# Learned estimates of DFT results for known or invented materials

ML-r²SCAN run on interface between IrO2 and SiGe(001) finished: interfacial energy = -4.0 J/m^2
ML-r²SCAN run on AgHgO2 (C2/m) finished: K_0 = 51 GPa
ML-r2SCAN+rVV10 run on AgPb2Br5 (C2/c) (remark: without LO-TO splitting) finished: highest Γ-point phonon frequency = 153 cm^-1
ML-HSE run on CdAlSbSe (R3m) finished: predicted E_gap = 1.3 eV